Estimates for ideal, clean interfaces

film of hcp Er (0001) on hexagonal GaN (0001)A
functional: estimated r2SCAN+rVV10
remark: this method failed a lab check: work of separation
interface separation energy: 4.12 J/m2

Pm-3m TaIr3(111) on Fd-3m ZrMo2(111)
functional: estimated r2SCAN+rVV10
interface separation energy: 5.9 J/m2